# A fitted model's guesses for known or invented materials (not calculations)

ML-r²SCAN+rVV10 with HSE06 band edges run on Pt₃Ge(101) (I4/mcm)/RuP₂(101) (Pnnm) contact (remark: this method failed a lab check) finished: hole barrier height = 0.57 eV
ML-r²SCAN with HSE06 band edges run on Tm on a ZnO(0001) substrate (remark: this method failed a lab check; 4f levels left out) finished: hole barrier height = 2.73 eV